# Estimates from a network trained on simulations for real and hypothetical materials (not simulated directly)

ML-DFT-PBEsol predicts that ErTi3Ni2Te2 (space group Cmm2) (remark: 4f levels left out) has an estimated band gap of 0.0 eV.

ML-r2SCANh gives Al5AsSe6 (space group P1, triclinic) an estimated band gap of 3.0 eV.

ML-DFT (r2SCAN) gives MoZr5 (space group C2/m, monoclinic) an estimated band gap of 0.0 eV.

ML-DFT (r2SCAN) gives largely disordered CaZr on an a-SiO2 substrate (remark: a learned potential made the glass) a unrelaxed work of separation of 3.6 J/m².

ML-DFT (r2SCAN) gives amorphous La56As44 oxynitride with 39% N (remark: a learned potential made the glass) a formation energy of -2.2 eV/atom.

ML-DFT (r2SCAN) gives the (100) surface of Ti3N4 (space group Pca21) an ionization energy of 5.6 eV.

ML-r2SCAN+rVV10 predicts that Ba3Rh (space group P6_3/mcm, hexagonal) has a shear modulus of 6 GPa.

ML-DFT (r2SCAN) gives Pt3C on amorphous HfSiO4 (remark: a learned potential made the glass) a unrelaxed work of separation of 0.8 J/m².

ML-DFT (r2SCAN) predicts that an amorphous SiO2/HfO2 stack with an oxide layer whose cations are 75% praseodymium and 25% aluminum (remark: a learned potential made the glass; this method failed a lab check; the HfO2 is largely crystalline) has a threshold shift of -0.48 V.

ML-DFT (r2SCAN) gives AsInMo (space group P6_3/mmc, hexagonal) a formation energy of 0.0 eV per atom.

ML-DFT (r2SCAN) gives K3AsS4 (potassium thioarsenate) (space group P6_3mc, hexagonal) a bulk modulus of 18 GPa.

ML-HSE06 + SOC predicts that In0.6875Al0.1875Ga0.125As/AlAs on InP(110) (remark: this method failed a lab check) has a hole barrier from the first layer into the second of 0.4 eV.